Pnnm InS(100) on Pca21 ZrO2(100)
functional: ML-r2SCAN+rVV10
remark: this method failed a lab check
work of separation per unit area: 0.6 J/m²